Throughout this document, values are a machine-learned model's estimates of what the named functional would produce, not calculations or measurements. Some random noise has been added.

For reference, the ML-r2SCAN best-site segregation energy for the Mg_Si substitutional defect in the interfacial region of CuSe2/Si(001) (remark: an idealized interface) is -3.01 eV.
For reference, the ML-r2SCAN interfacial dopant segregation energy for the Ni_i defect where Cd (hcp) meets Si(001) (remark: an idealized interface) is -1.2 eV.
Using ML-r2SCAN, we find that the dopant segregation energy for Se occupying one Ge site at the plane of contact between TaPd2 (relaxed from COD 1523675) and Ge(110) (remark: an idealized interface) is -2.0 eV.
For the segregation energy (dopant energy at the best interface site minus that inside the semiconductor) for the Fe_i defect at the junction of Fe3Si (D03) and Si(111) (remark: an idealized interface), the ML-r2SCAN value is -3.7 eV.
The table lists the ML-r2SCAN+rVV10 interfacial work of separation for Bi(0001)/W-ended tungsten carbide-type WC(0001) with S at 0.43 monolayer coverage between film and substrate (remark: this method has passed no lab check, and failed one on pairs that react) as 1.2 J/m2.
The entry for one In atom in place of a host Ti atom as a nearest neighbour of the Ni-on-Ti substitution in SrTiO3 records the ML-HSE06 pair binding energy (neutral charge states, negative if unbound) as about 0.4 eV.
